Learned estimates of DFT results for materials that may not exist (not simulated directly):

crystal	space group	method	remark	result
lanthanum indium oxide glass (In/(La+In) = 0.38)	-	ML-r²SCAN with HSE06's shift	a learned potential made the glass; this method failed a lab check	estimated Tauc gap 3.71 eV
Zn₁₀TaIrPd₈In₁₂(331)	F4̄3m	ML-r²SCAN+rVV10	-	surface energy 1.26 J/m²